To the reader: each result here is what a machine-learned model estimates the named functional would give, not a calculation or measurement. Some random noise has been added.

Note on the Cu(111)/HfSiO4(100) (zircon structure) stack with 0.36 ML of N between the layers (remark: not checked against measurements): relaxed film-substrate work of separation with ML-predicted r2SCAN is 0.0 J/m².
The ML-predicted HSE06 value of the pair binding energy (neutral charge states, negative if unbound) for a complex of P substituting for In and the Na_i defect at nearest-neighbour separation in InGaAs2 (P-4m2) is 0.48 eV.
Our ML-predicted r2SCAN+rVV10 estimate of the interfacial work of separation for Mo(110) on Ti-ended PbTiO3(100) (tetragonal perovskite structure) with Al at an areal density of 10.7 nm^-2 trapped beneath the film (remark: this method failed a lab check: a work of adhesion's change between two substrates) is about 1.9 J/m².
When the VN/Si(110) interface with an extra Ta atom between lattice sites (remark: an idealized interface) is treated with ML-predicted r2SCAN, the interface segregation energy is -2.1 eV.
Method: ML-predicted r2SCAN; property: interface segregation energy (lowest-energy interface site minus semiconductor bulk site); structure: interstitial Ti placed at the Pd-on-Si(110) interface (remark: an idealized interface); value: -1.7 eV.
Within ML-predicted HSE06, the interstitial detachment energy (cost of moving the added interstitial far from the cluster, all species neutral) for the vacancy-centred S3V cluster in silicon with an extra N atom between lattice sites attached comes to about 1.23 eV.
The entry for Sn on the Ga sublattice paired with a single Ga vacancy at nearest-neighbour distance in GaSb (remark: all defects neutral) records the ML-predicted HSE06 defect-pair binding energy as 0.8 eV.
At the ML-predicted HSE06 level, the pair binding energy (energy of the isolated neutral defects minus that of the neutral pair) for Na substituting for Ge next to Y substituting for Ge in SiGe (F-43m) is 3.1 eV.
The entry for one Ga atom in place of a host Si atom at the interface between Re and Si(110) (remark: an idealized interface) records the ML-predicted r2SCAN segregation energy as -1.0 eV.
The entry for the Fe_Si substitutional defect with Na on the Si sublattice as its nearest neighbour in SiC (F-43m) (remark: all defects neutral) records the ML-predicted HSE06 defect-defect binding energy as 1.14 eV.
If you need the defect binding energy (pair and separate parts all uncharged, positive means bound) for the nearest-neighbour pair of an interstitial Ni atom and one Se atom in place of a host O atom in La2O3, ML-predicted HSE06 gives about -0.1 eV.
ML-predicted r2SCAN puts the interface segregation energy (lowest-energy interface site minus semiconductor bulk site) for Co at an interstitial site at the interface that Si(001) forms with Ir (remark: an idealized interface) at -2.12 eV.
Entry for an extra C atom between lattice sites with Mo on the Ge sublattice as its nearest neighbour in germanium: ML-predicted HSE06 pair binding energy (energy of the isolated neutral defects minus that of the neutral pair) = about 3.13 eV.
According to ML-predicted HSE06, the neutral-state binding energy for polar orthorhombic HfO2 in which the O vacancy has captured the O interstitial equals about 7.83 eV.
[ML-predicted r2SCAN] The work of separation after relaxation for Sn(100) in contact with tungsten carbide-type TaN(10-10) across an interface containing 13.2 atoms of C per square nanometre (remark: not checked against measurements) is about 0.3 J/m².
According to ML-predicted HSE06, the neutral-state binding energy for Ba on the W sublattice directly beside an added Co atom on top of the layer in monolayer WS2 equals 2.1 eV.
Turning to the 1NN complex of the F-on-Si substitution with a single Li atom replacing Si in SiGe, the ML-predicted HSE06 association energy (energy released on pairing, with all species neutral) amounts to 1.84 eV.
